Y$_2$AlCoRh$_3$ (C2/m, no. 12); ML-DFT-r2SCAN; universal anisotropy index: 0.8